Estimated by a model fitted to DFT

Ru(0001) coating on NaTaO3(010) (orthorhombic perovskite structure) by ML-r2SCAN+rVV10 (remark: this method failed a lab check: a work of adhesion's change between two substrates) => work of separation 0.9 J/m2
film of tetragonal Ir3Si(110) on hexagonal Ni3N(0001) by ML-r2SCAN+rVV10 => work of separation 4.9 J/m2
film of cubic Nb3Au(100) on rhombohedral Bi2Te2S(0001) by ML-r2SCAN+rVV10 (remark: this method failed a lab check: work of separation) => work of separation 2 J/m2
film of hexagonal V2GaC(0001) on tetragonal AgAlS2(103) by ML-r2SCAN+rVV10 (remark: this method failed a lab check: work of separation) => work of separation 2.8 J/m2